Values estimated by a neural network for known or invented materials (not first-principles results)

Calculations on non-crystalline Si0.68Ge0.14La0.1Te0.08O1.95 with ML-r2SCAN with HSE06's shift (remark: a learned potential made the glass; this method failed a lab check) yield a predicted optical band gap (Tauc) of 5.48 eV.
Calculations on a lanthanum-on-bismuth antisite in LaBi2O4Br in P2_1/c (in the growth limit that most favours this defect) with ML-r2SCAN with HSE06 band edges (remark: further charges may be stable) yield a formation energy for EF in the middle of the band gap of 0.20 eV.
Calculations on the oxygen self-interstitial in Sr3Ga2SnGe3O14 in P321 (in the growth limit that most favours this defect) with ML-r2SCAN with HSE06 band edges (remark: further charges may be stable) yield a formation energy for EF in the middle of the band gap of 2.54 eV.
Calculations on Np7UN12 in P-3m1 with ML-r2SCAN yield a plasma energy of 0.84 eV.
With ML-DD-RSH-CAM, we obtain for chromium replacing copper in Cu2GaBS4 in I-4 (remark: further charges may be stable) a donor level (0/1+) above Ev of 1.64 eV.
With ML-r2SCAN, we obtain for KMoSbO5 in P21/c an electron effective mass m* of 5.3 m_0.
With ML-r2SCAN with HSE06 band edges, we obtain for yttrium replacing gallium in Gd3Ga2GeO9 in P31c (remark: further charges may be stable) a donor level (0/1+) above Ev of 0.43 eV.
Calculations on the (010) surface of RuAs2 in P21/c (from the bulk band edges) with ML-r2SCAN yield an ionisation energy of 5.51 eV.
Calculations on Be7S8 in P4/mmm with ML-r2SCAN+rVV10 yield a bulk elastic modulus of 89 GPa.
Calculations on cobalt replacing germanium in Cd2GeSiAs4 in I-4 (in the growth limit that most favours this defect) with ML-r2SCAN+rVV10 with HSE06 band edges (remark: further charges may be stable) yield a formation energy for EF in the middle of the band gap of 1.93 eV.
Calculations on the Li4GaRuO6(11-1) surface in C2 with ML-r2SCAN yield a γ_surf of 1.05 J/m2.
With ML-r2SCAN, we obtain for ScMg2Zn in F-43m a ρ(300 K) of 13.0 μΩ·cm.
Calculations on the Zr2W3Re(10-12) surface in P6_3/mmc with ML-r2SCAN yield a vacuum work function of 3.84 eV.
With ML-r2SCAN+rVV10, we obtain for a WS2(0001) [P6_3/mmc]/CdS(110) [F-43m] junction (remark: this method failed a lab check) a W_sep of 0.25 J/m2.
With ML-r2SCAN, quasi-harmonic to first order, we obtain for YSbO4 in P2_1/c an average linear CTE at 300 K (r2SCAN) of 4.4 ppm/°C.
With ML-r2SCAN+rVV10, we obtain for K2Lu2Sb2Te2S5 in P-1 a bulk elastic modulus of 28.8 GPa.
Calculations on Sn on In's site in InAl7N8 in Cm (in the growth that favours it most) with ML-r2SCAN with HSE06 band edges (remark: further charges may be stable) yield a formation energy for EF in the middle of the band gap of 0.48 eV.
Calculations on Bi3Te4O10Cl5 in C2/m with ML-r2SCAN+rVV10 yield a predicted energy band gap of 3.14 eV.
Calculations on non-crystalline Mg0.56Zr0.31Al0.13O1.375 with ML-r2SCAN (remark: a learned potential made the glass) yield a dielectric constant κ (static) of 14.7.
With an ML model of a learned potential, we obtain for amorphous Al31Sb13Ga17Se25S14 a volumetric mass density of 4.03 g/cm^3.
With ML-r2SCAN+rVV10 with HSE06 band edges, we obtain for a Cu(111)/SnO2(101) stack a φBn of -0.03 eV.
Calculations on Ti28ZnCo7Cu3Ir7 in P6_3/mmc with ML-r2SCAN (remark: without LO-TO splitting) yield a maximum zone-center phonon frequency (no LO-TO splitting) of 358 1/cm.
With ML-r2SCAN+rVV10, we obtain for TiAsSe4 in C2/m (remark: without LO-TO splitting) a maximum zone-center phonon frequency (no LO-TO splitting) of 297 1/cm.
Calculations on K2F2Sr2Hg2OSbIn2 in Pm with ML-r2SCAN yield a heat of formation of -1.66 eV per atom.